# Machine-learning estimates for known or invented materials (not simulated directly)

crystal & symmetry & system & method & remark & result \\
\hline
Fm-3m LiF(100) on Fm-3m NaBr(110) & - & - & ML-r2SCAN+rVV10 & this method failed a lab check & work of separation 0.2 J/m^2 \\
Ge/Si1−xGex (x = 0.96875) heterostructure, coherently strained to (001)-oriented In0.5Al0.5As & - & - & ML-HSE06 with spin–orbit coupling & this method failed a lab check & valence band offset (Ge relative to Si0.03125Ge0.96875) 0.0 eV \\
HgCu2GaF8 & P-1, No. 2 & - & ML-DFT-r2SCAN & - & predicted bandgap 0.0 eV \\
Au5Sn/ZnO(10-10) stack & - & - & ML-r2SCAN with HSE06 band edges & this method failed a lab check & electron barrier height 0.0 eV \\
amorphous 65.8TiO2·18.1Bi2O3·16.1La2O3 & - & - & ML-DFT-r2SCAN & a learned potential made the glass & static k value 28 \\
Ga2Fe13Pt5W3(110) & P4/mmm, No. 123 & - & ML-RPBE & - & ΔE_ads(CO) at the RPBE level -1.6 eV \\
Cd4TeSe3 & P-43m, No. 215 & - & ML-DFT-r2SCAN & - & electronic dielectric permittivity εel (r2SCAN meta-GGA) 6.9 \\
YBiO3 & R3c, No. 161 & Y-site Fe & ML-r2SCAN with HSE06 band edges & further charges may be stable & E(0/-) - E_VBM 3.0 eV \\
Ti2VAu & P42/mmc, No. 131 & - & ML-DFT-r2SCAN & - & heat of formation -0.3 eV/atom \\
SrMo4Rh2Se8 & P-1 & (1-10) surface & ML-DFT-r2SCAN & - & ionization potential 4.7 eV \\
Mo2Co3Cu5 & P4/mnc & - & ML-DFT-r2SCAN & - & bulk elastic modulus 184 GPa \\
Ba8RhAs3Br4 & R-3m & (11-20) surface & ML-DFT-r2SCAN & - & γ_surf 0.4 J/m^2 \\
Ta2Be3Ga6As2O22 & P21/m, No. 11 & - & ML-r2SCAN+rVV10 & - & heat of formation -2.3 eV/atom \\
amorphous As oxide & - & - & ML-DFT-r2SCAN & a learned potential made the glass & predicted energy gap including band tails 3.2 eV \\
AuNbTe2 & P-3 & - & ML-DFT-r2SCAN & - & predicted bandgap 0.0 eV \\
NbCoRhIn & Cmcm, No. 63 & - & ML-DFT-r2SCAN & - & G 72 GPa \\
MgZr2ScN3 & I-4m2 & - & ML-DFT-r2SCAN & - & G 121 GPa \\
C3H7NO2S & P21/c, No. 14 & - & ML-r2SCAN+rVV10 & - & electron effective mass 3 m₀ \\
CuPd(110)/MgB-terminated MgB2(10−14) stack & - & - & ML-r2SCAN+rVV10 & this method failed a lab check & work of separation 3.1 J/m^2 \\
K2LiBP2 & C2, No. 5 & - & ML-r2SCAN+rVV10 & without LO-TO splitting & highest optical phonon frequency at Γ 1112 cm-1 \\
AgMn(AsO4)2 & C2/m, No. 12 & - & ML-DFT-HSE06 & - & high-frequency dielectric constant ε∞ 4.6 \\
a-Si15Te53Se32 & - & - & ML-r2SCAN+D3 & a learned potential made the glass & predicted energy gap excluding band tails 1.2 eV \\
Na2SrHfMo6Se14Cl16 & P-3m1 & - & ML-DFT-HSE06 & - & predicted bandgap 2.3 eV \\
Immm CsS(101) with a P4/nmm SrHCl(001) overlayer & - & - & ML-r2SCAN+rVV10 with HSE06 band edges & - & valence band offset (SrHCl relative to CsS) -2.9 eV \\
beryllium in copper at 500 K & - & - & ML-DFT-r2SCAN & - & Gibbs energy of GB segregation -0.4 eV \\
Al2SiBi2 & Pnma, No. 62 & - & ML-DFT-r2SCAN & - & bulk elastic modulus 28 GPa \\
Y22Hf3Ga4Fe(101) & P4/mmm, No. 123 & - & ML-DFT-r2SCAN & - & E_vac − EF 3.2 eV \\
chalcopyrite CuInTe2 & - & Co interstitial & an ML model of the study of a defect (r2SCAN, against HSE06's band edges) & further charges may be stable & defect formation enthalpy at mid-gap EF under the growth conditions most favourable to the defect 1.8 eV \\
two-layer ScAgP2Cl6 slab & - & - & ML-r2SCAN+rVV10 & this method failed a lab check & work of separation 0.19 J/m^2 \\
NaGeSb & P63mc, No. 186 & - & ML-r2SCAN+rVV10 & - & bulk elastic modulus 34 GPa \\
two-layer TiGeTe slab & - & - & ML-r2SCAN+rVV10 & this method failed a lab check & work of separation 0.46 J/m^2 \\
SrHfO3/KTaO3 heterostructure, coherently strained to (001)-oriented KTa0.25Sb0.75O3 & - & - & an ML model of a dielectric-dependent hybrid with spin–orbit coupling & this method failed a lab check & valence band offset (SrHfO3 relative to KTaO3) -0.1 eV \\